Machine-learning estimates, not calculations

According to ML-predicted HSE06, a complex of iron at an aluminum site and lanthanum in place of one aluminum atom in α-Al2O3 (remark: shallow levels aren't counted) has a -1/-2 charge-state transition energy above the VBM of 7.37 eV.
At the surrogate HSE06 level, the Lu_Al-Sc_Al complex in wurtzite AlN [P63mc] (remark: shallow levels aren't counted) shows a (+1/0) level measured from the valence band maximum of 0.09 eV.
According to ML-estimated HSE06, a nearest-neighbor pair of W substituting for Ga and Si at a Ga site in α-GaN (remark: shallow levels aren't counted) has a position of the +4/+3 level above the VBM of 0.71 eV.
At the ML-predicted HSE06 level, substitutional arsenic on the silicon sublattice next to substitutional sodium on the silicon sublattice in alpha-quartz SiO2 (remark: shallow levels aren't counted) shows a position of the +1/0 level above the VBM of 1.25 eV.
According to ML-HSE06, a nearest-neighbor pair of substitutional gallium on the nitrogen sublattice and boron at a nitrogen site in cubic BN (remark: shallow levels aren't counted) has a transition level for +1/0 relative to the VBM of 1.9 eV.
According to estimated HSE06, a nearest-neighbor pair of interstitial beryllium and a V_Hf vacancy in HfZrO4 [Pc] (an ordered alloy) (remark: shallow levels aren't counted) has a thermodynamic +2/+1 level above the valence band of 1.11 eV.
At the ML-predicted HSE06 level, substitutional Cl on the O site and substitutional K on the Zr site on neighbouring sites in monoclinic ZrO2 (remark: shallow levels aren't counted) shows a transition level above valence band (+2/0) of 0.89 eV.
According to estimated HSE06, a single Mn atom replacing Si as a nearest neighbour of the Ca_Si substitutional defect in 4H-SiC (remark: shallow levels aren't counted) has a thermodynamic -2/-3 level above the valence band of 2.64 eV.
At the estimated HSE06 level, a S_O substitution paired with Te replacing an O atom in bixbyite In2O3 (remark: shallow levels aren't counted) shows a ε(+6/+4) above the valence band maximum of 0.51 eV.
At the ML-predicted HSE06 level, the C_W-Se_W pair in 2H-WSe2 (remark: shallow levels aren't counted) shows a ε(0/-1) referenced to the valence band edge of 0.56 eV.
According to ML-HSE06, Nb on Hf's site next to interstitial Fe in baddeleyite-type HfO2 (remark: shallow levels aren't counted) has a +1/0 ionization level above the VBM of 3.75 eV.
At the ML-predicted HSE06 level, the nearest-neighbour configuration of Ti occupying one Si site and interstitial C in HfSiO4 [I41/amd] (remark: shallow levels aren't counted) shows a (-3/-4) level measured from the valence band maximum of 7.06 eV.
According to estimated HSE06, the Sb-on-Sn substitution as a nearest neighbour of As on the O sublattice in rutile SnO2 (remark: shallow levels aren't counted) has a transition level above valence band (+6/+4) of 0.8 eV.
According to estimated HSE06, a complex of Ti on the Y site and a Cl atom at an interstitial site in C-type Y2O3 (remark: shallow levels aren't counted) has a 0/-1 level relative to the VBM of 4.08 eV.
At the ML-estimated HSE06 level, substitutional I on the C site immediately neighbouring Te occupying one C site in diamond (C) (remark: shallow levels aren't counted) shows a +2/+1 thermodynamic level (from VBM) of 1.14 eV.
At the ML-estimated HSE06 level, one Se atom in place of a host O atom and Al substituting for Ga side by side in β-Ga2O3 (remark: shallow levels aren't counted) shows a thermodynamic +4/+2 level above the valence band of 0.73 eV.
At the surrogate HSE06 level, I on the O sublattice in the first coordination shell of a single C atom replacing O in quartz-type GeO2 (remark: shallow levels aren't counted) shows a ε(+2/+1) − E_V of 1.79 eV.
At the ML-estimated HSE06 level, a Mn_i interstitial beside an Al_Si substitution in c-Si (remark: shallow levels aren't counted) shows a +1/0 level relative to the VBM of 0.88 eV.
According to ML-estimated HSE06, substitutional Li on the Al site adjacent to a vacancy left by a missing La atom in rhombohedral LaAlO3 [R-3c] (remark: shallow levels aren't counted) has a (+2/+1) level measured from the valence band maximum of 0.11 eV.
According to ML-HSE06, As on F's site next to S on F's site in CaF2 [Fm-3m] (remark: shallow levels aren't counted) has a transition level above valence band (+1/0) of 4.64 eV.
At the ML-estimated HSE06 level, N replacing a Si atom next to a Sn_Si substitution in Si2N2O [Cmc21] (remark: shallow levels aren't counted) shows a -2/-3 level, VBM-referenced of 5.01 eV.
According to ML-estimated HSE06, a vacancy on the In sublattice and the Li_In substitutional defect side by side in zinc-blende InP (remark: shallow levels aren't counted) has a -2/-3 level, VBM-referenced of 1.21 eV.
At the ML-HSE06 level, Sc substituting for Zr adjacent to Sb occupying one Si site in zircon-type ZrSiO4 (remark: shallow levels aren't counted) shows a E(+1/0) − E_VBM of 0.2 eV.
At the estimated HSE06 level, Sb on Ga's site next to interstitial Be in InGaZnO4 [P2/m] (an ordered alloy) (remark: shallow levels aren't counted) shows a thermodynamic +4/+2 level above the valence band of 2.58 eV.
According to estimated HSE06, the Cu_Zn-Ni_i complex in wurtzite ZnO (remark: shallow levels aren't counted) has a transition level above valence band (+2/+1) of 0.82 eV.
According to ML-estimated HSE06, the nearest-neighbour configuration of the Re_Ge substitutional defect and the Al_Ge substitutional defect in germanium (remark: shallow levels aren't counted) has a transition level above valence band (+2/+1) of 0.4 eV.
At the ML-predicted HSE06 level, Al on Ga's site next to Na on Ga's site in ZB GaAs (remark: shallow levels aren't counted) shows a 0/-1 thermodynamic level (from VBM) of 0.14 eV.
According to surrogate HSE06, the Sn_Zn-Te_S pair in zinc-blende ZnS [F-43m] (remark: shallow levels aren't counted) has a position of the +2/0 level above the VBM of 1.87 eV.
At the ML-HSE06 level, the Cu_Ti substitutional defect immediately neighbouring Sn at a site normally held by Ti in tetragonal SrTiO3 [I4/mcm] (remark: shallow levels aren't counted) shows a transition level above valence band (-2/-3) of 1.88 eV.
At the ML-predicted HSE06 level, a complex of P replacing a S atom and an O_i interstitial in 2H-MoS2 [P63/mmc] (remark: shallow levels aren't counted) shows a ε(+1/0) above the valence band maximum of 0.06 eV.
At the surrogate HSE06 level, a complex of C at a Si site and I at a N site in beta-Si3N4 (remark: shallow levels aren't counted) shows a transition level above valence band (+1/0) of 2.6 eV.
At the ML-predicted HSE06 level, a pair made of the chlorine interstitial and the vanadium interstitial in Cu₂O [Pn3̄m] (remark: shallow levels aren't counted) shows a transition level ε(1+/0) measured from the VBM of 1.51 eV.